Output of a DFT surrogate for real and hypothetical materials:

Compound & Symmetry & System & Method & Remark & Result \\
\hline
rhombohedral Ta$_{8}$V$_{12}$Cr$_{3}$W & R-3m & - & ML-r²SCAN & - & formation energy per atom -0.06 eV per atom \\
TiNiB amorphous alloy (atomic ratio Ti:Ni:B = 85:8:7) & - & - & ML-r²SCAN & a learned potential made the glass & density (d) 4.84 g/cc \\
Ru(0001) [P6$_{3}$/mmc] grown on YOF(0001) [R-3m] & - & - & ML-r2SCAN+rVV10 & this method failed a lab check & work of separation 0.55 J/m^2 \\
orthorhombic SeOF$_{2}$ & Pca2$_{1}$ & (120) slab & ML-r2SCAN+rVV10 & - & surface energy γ 0.21 J/m^2 \\
MoRh & Pmma & Rh and Mo on each other's sites, charge: 0 & ML-r²SCAN & - & total energy change on exchanging the positions of two nearby atoms 0.98 eV \\
Dy2GeTe4 & C2 & - & ML-r2SCANh & without LO-TO splitting & maximum zone-center phonon frequency (no LO-TO splitting) 168 cm-1 \\
BaMgPd2Zn2 & P-42m & - & ML-r²SCAN & - & modulus of rigidity 18.9 GPa \\
I4/mcm CuAl2(211) on P-3m1 CaCd2P2(10-11) & - & - & ML-r2SCAN+rVV10 with HSE06 band edges & this method failed a lab check & n-type Schottky barrier height 0.74 eV \\
NiSi$_{2}$(110) [Fm-3m] grown on Ba$_{2}$ZrS$_{4}$(001) [I4/mmm] & - & - & ML-r2SCAN+rVV10 & this method failed a lab check & work of separation 0.75 J/m^2 \\
amorphous Sn63Mg28Zn9 oxide & - & - & ML-r2SCAN+rVV10 & a learned potential made the glass & formation energy -2.01 eV per atom \\
Sn3Mo3O8 & C2/m & - & ML-HSE & - & ion-clamped dielectric constant 7.03 \\
triclinic HfNb$_{2}$Ga$_{4}$ & P-1 & - & ML-r²SCAN & - & estimated band gap 0.00 eV \\